Predictions of a model fitted to DFT for possibly hypothetical materials.

Calculations on the (001) Sr2ZnSi2 surface (C2/m, No. 12) with ML-RPBE yield an adsorption energy of H by RPBE of -0.35 eV. With ML-DFT-r2SCAN, we obtain for Zn4Si3Ni3Sb2O18 (P21, No. 4) (remark: without LO-TO splitting) a highest zone-center phonon of 1000 cm-1. Calculations on the V3Pt/CdTe(110) contact with ML-DFT-r2SCAN yield an interface energy of 1.35 J/m². Calculations on Rh2Zn (Pnma, No. 62) with ML-r2SCAN, quasi-harmonic to first order yield a mean linear thermal expansion at 300 K by r2SCAN of 10.6 10⁻⁶/K.